MoW2S6 [I-4] / ML-r²SCAN+rVV10 / shear modulus 38.0 GPa
Si–Zn–Ti–O glass (29.9 at.% Si, 3.1 at.% Zn, 1.4 at.% Ti and 65.6 at.% O) / ML-r²SCAN+rVV10 (remark: a learned potential made the glass) / volumetric mass density 2.40 g/cm^3
amorphous SiO<sub>2</sub>–HfO<sub>2</sub> dielectric stack incorporating a layer of Lu–Eu–O with cation fractions of 75% Lu and 25% Eu / ML-DFT-r2SCAN (remark: a learned potential made the glass; this method failed a lab check; the HfO2 is largely crystalline) / threshold voltage shift -0.302 V
ZnY<sub>2</sub>GeO<sub>6</sub> [I-42m, No. 121], (001) surface plane / ML-DFT-r2SCAN / ionization potential (IP) 6.01 eV
Sr2HgPuS5 [Cmc21] / ML-r²SCAN+rVV10 / estimated energy band gap 0.57 eV
La2CoNi [Amm2] / ML-DFT-r2SCAN / formation energy from the elements -0.06 eV per atom
gillardite (Cu<sub>3</sub>NiO<sub>6</sub>H<sub>6</sub>Cl<sub>2</sub>) / ML-r²SCAN+U+rVV10 / formation energy from the elements -1.02 eV per atom
CsBeScS<sub>3</sub> (cesium beryllium scandium sulfide) [Cmcm, No. 63] / ML-DFT-r2SCAN / formation energy from the elements -1.75 eV per atom
tetragonal NbPd<sub>3</sub>(001)/tetragonal SnO<sub>2</sub>(100) stack, fit 3 / ML-r²SCAN+rVV10 with HSE06 band edges (remark: this method failed a lab check) / Schottky barrier to the conduction band -0.46 eV
orthorhombic BeSiN<sub>2</sub>(010)/orthorhombic Te<sub>2</sub>SO<sub>7</sub>(010) stack / ML-r²SCAN+rVV10 with HSE06 band edges / barrier height for holes going from BeSiN<sub>2</sub> to Te<sub>2</sub>SO<sub>7</sub> 2.14 eV
Ti [P6/mmm], dilute Nb solute / ML-DFT-r2SCAN / ΔH<sub>sol</sub> (elemental solute reference) 0.39 eV
AlSr<sub>2</sub>SbO<sub>6</sub> [Fm-3m, No. 225] / ML-DFT-r2SCAN / ion-clamped dielectric constant 3.66
amorphous Cu70H26Si4 at 2.459 g/cm³ / ML-r²SCAN+rVV10 (remark: a learned potential made the glass) / energy of formation from the elements 0.26 eV per atom
TiB2 on 4H-SiC(0001) / ML-r²SCAN with HSE06 band edges (remark: this method failed a lab check) / Schottky barrier to the conduction band 0.88 eV
Ba6Rh2As [C2/m], (100) surface / ML-r²SCAN+rVV10 / work function φ 2.47 eV
Mg<sub>2</sub>Ca<sub>2</sub>Sb<sub>2</sub>BrCl [R-3m, No. 166] / ML-r²SCAN+rVV10 / hole effective mass 0.66 mₑ
orthorhombic Sr<sub>3</sub>P<sub>4</sub>(100)/cubic LaAlO<sub>3</sub>(110) stack, fit 3 / ML-r²SCAN+rVV10 with HSE06 band edges / barrier height for holes going from Sr<sub>3</sub>P<sub>4</sub> to LaAlO<sub>3</sub> 3.23 eV
copper germanate [Pbca, No. 61], Sr substituting for Cu, in the growth limit that most favours this defect / ML-r²SCAN with HSE06 band edges (remark: further charges may be stable) / energy of defect formation with the Fermi level at the gap centre 2.16 eV
Ta4Nb3Fe [P4/mmm] / ML-DFT-r2SCAN / plasma frequency 5.86 eV
Li<sub>16</sub>Na<sub>16</sub>SiO<sub>48</sub>Te<sub>15</sub> [P3, No. 143] / ML-DFT-r2SCAN / estimated energy band gap 3.56 eV
Cr-Pd-In compound CrPd<sub>6</sub>In [P2/m, No. 10] / ML-r²SCAN+rVV10, from the Fermi surface / average plasma frequency 3.13 eV
Mo [Im-3m], dilute Fe solute / ML-DFT-r2SCAN / ΔH<sub>sol</sub> (elemental solute reference) 0.61 eV
Al<sub>7</sub>S<sub>10</sub> (aluminum sulfide) [R32, No. 155] / ML-DFT-r2SCAN / ε<sub>s</sub> 7.1
SmV<sub>2</sub>O<sub>9</sub>I [Pbcm, No. 57] / ML-DFT-r2SCAN / formation energy from the elements -2.25 eV per atom
crystalline Rh<sub>3</sub>AlN<sub>4</sub> in contact with ZrO<sub>2</sub> / ML-DFT-r2SCAN (remark: a learned potential made the glass; this method failed a lab check) / effective metal work function 4.17 eV
In<sub>2</sub>SnTa<sub>2</sub>O<sub>6</sub> (indium tin tantalum oxide) [C2/m, No. 12] / ML-r²SCAN+rVV10 / estimated energy band gap 0.00 eV
Ti<sub>0.7</sub>Hf<sub>0.3</sub>O<sub>1.71</sub>N<sub>0.19</sub> on an InGaAs<sub>2</sub> substrate / ML-r²SCAN with hybrid band edges (remark: a learned potential made the glass; this method failed a lab check) / conduction band offset (CBO, Ti<sub>0.7</sub>Hf<sub>0.3</sub>O<sub>1.71</sub>N<sub>0.19</sub> relative to InGaAs<sub>2</sub>) 1.49 eV
GeSbTeSe glass (atomic ratio Ge:Sb:Te:Se = 21:8:29:42) / an ML model of a learned potential / volumetric mass density 4.74 g/cm^3
amorphous In61Zn33Sn6 oxide / ML-DFT-r2SCAN (remark: a learned potential made the glass) / static relative permittivity 15.3
Rb2CaFe3Ni4F18 [P-3m1] / ML-DFT-HSE06 / estimated energy band gap 3.43 eV
V<sub>3</sub>Zr in contact with Al<sub>2</sub>O<sub>3</sub> / ML-DFT-r2SCAN (remark: a learned potential made the glass; this method failed a lab check) / effective metal work function 3.65 eV
BaZnTe2O7 [Cm] / ML-DFT-r2SCAN / hole effective mass 2.49 mₑ